Estimated by a model fitted to DFT

{"compound": "Pnma Ru2Si(001) on P6/mmm VB2(10-11)", "method": "ML-estimated r²SCAN+rVV10", "ideal work of separation [J/m²]": 3.47}
{"compound": "cubic calcium(111) grown on hexagonal molybdenum ditelluride (0001)", "method": "ML-estimated r²SCAN+rVV10", "remark": "this method failed a lab check: work of separation", "ideal work of separation [J/m²]": 0.97}
{"compound": "orthorhombic cobalt monoboride (110) grown on orthorhombic zinc monoarsenide (010)", "method": "ML-estimated r²SCAN+rVV10", "remark": "this method failed a lab check: work of separation", "ideal work of separation [J/m²]": 2.34}
{"compound": "cubic tantalum carbide (100) grown on K2NiF4-type Ba2ZrS4(001)", "method": "ML-estimated r²SCAN+rVV10", "remark": "this method failed a lab check: work of separation", "ideal work of separation [J/m²]": 0.87}
{"compound": "cubic LuPd(100) grown on cubic YPt3(111)", "method": "ML-estimated r²SCAN+rVV10", "ideal work of separation [J/m²]": 3.83}
{"compound": "cubic Sc4C3(110) grown on cubic yttrium dititanate (110)", "method": "ML-estimated r²SCAN+rVV10", "ideal work of separation [J/m²]": 2.09}
{"compound": "Pm-3m LaPb3(111) on Pm-3n Mo3Ge(111)", "method": "ML-estimated r²SCAN+rVV10", "ideal work of separation [J/m²]": 2.55}
{"compound": "tetragonal Nb5Se4(110) grown on cubic iridium(100)", "method": "ML-estimated r²SCAN+rVV10", "ideal work of separation [J/m²]": 2.95}
{"compound": "R-3m Al4C3(0001) on I4/mmm K2MgH4(001)", "method": "ML-estimated r²SCAN+rVV10", "ideal work of separation [J/m²]": 0.43}
{"compound": "cubic thorium mononitride (100) grown on marcasite-type nickel diantimonide (010)", "method": "ML-estimated r²SCAN+rVV10", "ideal work of separation [J/m²]": 1.7}
{"compound": "orthorhombic platinum digermanide (110) grown on tetragonal Mo3B2(201)", "method": "ML-estimated r²SCAN+rVV10", "ideal work of separation [J/m²]": 2.89}
{"compound": "cubic gallium arsenide (110) grown on orthorhombic BaB2Se6(001)", "method": "ML-estimated r²SCAN+rVV10", "ideal work of separation [J/m²]": 0.27}
{"compound": "t-HfO2(100) grown on orthorhombic yttrium orthoaluminate (100)", "method": "ML-estimated r²SCAN+rVV10", "ideal work of separation [J/m²]": 2.56}
{"compound": "body-centered cubic sodium(100) grown on rhombohedral gallium oxide (0001)", "method": "ML-estimated r²SCAN+rVV10", "remark": "this method failed a lab check: work of separation", "ideal work of separation [J/m²]": 1.55}
{"compound": "tetragonal tin monoxide (001) grown on trigonal strontium metaantimonate (10-12)", "method": "ML-estimated r²SCAN+rVV10", "ideal work of separation [J/m²]": 0.69}
{"compound": "Fm-3m ScSb(100) on R-3m Ba3V2O8(0001)", "method": "ML-estimated r²SCAN+rVV10", "remark": "this method failed a lab check: work of separation", "ideal work of separation [J/m²]": 0.3}